Calculated results with some random noise added

monoclinic HfO$_2$, Sc at the Hf position paired with an interstitial F atom by approximate DFT-HSE06 (remark: the host may rearrange around Sc_Hf–F_i(-1); Sc_Hf–F_i can rearrange into a lower defect; the host may rearrange around F_i(0); F_i can rearrange into a lower defect) → pair binding energy (Sc$_\text{Hf}$ (q = -1) + F$_\text{i}$ (q = 0) ⇌ (Sc$_\text{Hf}$–F$_\text{i}$) (q = -1), isolated defects minus complex) 0.1 eV
HfSiO4 in I41/amd, Ti on Hf's site next to a vacancy of Si by approximate DFT-HSE06 (remark: the host may rearrange around Ti_Hf–v_Si(-5); Ti_Hf–v_Si(-5) may not be converged; Ti_Hf–v_Si can rearrange into a lower defect; v_Si(-4) may not be converged; v_Si can rearrange into a lower defect) → pair binding energy (Ti$_\text{Hf}$ (q = -1) + Vac$_\text{Si}$ (q = -4) ⇌ (Ti$_\text{Hf}$–Vac$_\text{Si}$) (q = -5), isolated defects minus complex) -1.42 eV
3C-CSi, O at the C position paired with a C vacancy defect by approximate DFT-HSE06 → pair binding energy (O$_\text{C}$ (q = 0) + Vac$_\text{C}$ (q = 0) ⇌ (O$_\text{C}$–Vac$_\text{C}$) (q = 0), isolated defects minus complex) 2.17 eV
Si, Ge substitutional paired with a Te substitutional by approximate DFT-HSE06 → pair binding energy (neutral pair from neutral constituents, isolated defects minus complex) 0 eV
c-In$_2$O$_3$, Hf at the In position paired with Zr at the In position by approximate DFT-HSE06 → pair binding energy (Fermi energy at the conduction band edge, isolated defects minus complex) -0.75 eV
C-type O$_3$Y$_2$, Si at the Y position paired with Zr at the Y position by approximate DFT-HSE06 → pair binding energy (Si$_\text{Y}$ (q = -1) + Zr$_\text{Y}$ (q = 0) ⇌ (Si$_\text{Y}$–Zr$_\text{Y}$) (q = -1), isolated defects minus complex) 0.31 eV
InGaZnO4 in P2/m, Li on Zn's site next to Li on Zn's site, an ordered alloy by approximate DFT-HSE06 → pair binding energy (Li$_\text{Zn}$ (q = -1) + Li$_\text{Zn}$ (q = -1) ⇌ (Li$_\text{Zn}$–Li$_\text{Zn}$) (q = -2), isolated defects minus complex) -0.54 eV
monoclinic ZrO2 in P21/c, Cl on O's site next to a vacancy of Zr by approximate DFT-HSE06 (remark: Cl_O–v_Zr can rearrange into a lower defect; v_Zr can rearrange into a lower defect) → pair binding energy (Fermi energy at the conduction band edge, isolated defects minus complex) 2.62 eV
gallium antimonide (GaSb), gallium–antimony divacancy by approximate DFT-HSE06 (remark: v_Sb can rearrange into a lower defect) → pair binding energy (Fermi energy at mid-gap, isolated defects minus complex) 2.08 eV
CuAu-I ordered In$_{0.5}$Ga$_{0.5}$As in P$\bar{4}$m2, tetragonal, S at the As position paired with Sn at the In position, compositionally ordered alloy by approximate DFT-HSE06 → pair binding energy (Fermi energy at the conduction band edge, isolated defects minus complex) -0.24 eV
diamond-cubic Ge in Fd-3m, P on Ge's site next to S on Ge's site by approximate DFT-HSE06 → pair binding energy (Fermi energy at mid-gap, isolated defects minus complex) 0.84 eV
β-Ga$_2$O$_3$ in C2/m, monoclinic, N at the O position paired with Zn at the Ga position by approximate DFT-HSE06 → pair binding energy (N$_\text{O}$ (q = +4) + Zn$_\text{Ga}$ (q = -1) ⇌ (N$_\text{O}$–Zn$_\text{Ga}$) (q = +3), isolated defects minus complex) 1.92 eV
monoclinic ordered Hf$_{0.5}$Zr$_{0.5}$O$_2$ in Pc, monoclinic, Si at the Hf position paired with W at the Hf position, compositionally ordered alloy by approximate DFT-HSE06 → pair binding energy (Si$_\text{Hf}$ (q = 0) + W$_\text{Hf}$ (q = -1) ⇌ (Si$_\text{Hf}$–W$_\text{Hf}$) (q = -1), isolated defects minus complex) 0.48 eV
rhombohedral LaAlO3 in R-3c, vacancy of Al next to a vacancy of O by approximate DFT-HSE06 → pair binding energy (neutral pair from neutral constituents, isolated defects minus complex) 7.23 eV
magnesium oxide (MgO), Li at the Mg position paired with Li at the Mg position by approximate DFT-HSE06 → pair binding energy (Fermi energy at the conduction band edge, isolated defects minus complex) -0.64 eV
zinc oxide (ZnO), Al at the Zn position paired with Ga at the Zn position by approximate DFT-HSE06 → pair binding energy (Al$_\text{Zn}$ (q = +1) + Ga$_\text{Zn}$ (q = +1) ⇌ (Al$_\text{Zn}$–Ga$_\text{Zn}$) (q = +2), isolated defects minus complex) -0.67 eV